A fitted model's guesses for possibly hypothetical materials.

ML-r²SCAN+U predicts that C12H22Cl2CoN2O12 [P-1, #2] has an electron effective mass m* of 15.1 m_e. ML-r²SCAN+rVV10 gives K7O2I3 [Cmmm] an electron effective mass m* of 0.39 m_e. ML-r²SCAN+rVV10 gives tetragonal perovskite cesium strontium chloride an electron effective mass m* of 0.42 m_e. ML-r²SCAN+rVV10 gives LiN2OScZr [P-1, #2] an electron effective mass m* of 0.69 m_e. ML-r²SCAN+rVV10 gives C7H9AgF4O4Pd2 [P-1] an electron effective mass m* of 6.0 m_e. ML-r2SCAN predicts that Ca3Mo2N6 [Imm2] has an electron effective mass m* of 1.10 m_e. ML-r²SCAN+rVV10 predicts that Br6Fr2InK [Fm-3m, #225] has an electron effective mass m* of 0.43 m_e. ML-r2SCAN predicts that LaAgW2O8 (silver lanthanum tungstate) [P-3m1, #164] has an electron effective mass m* of 1.86 m_e.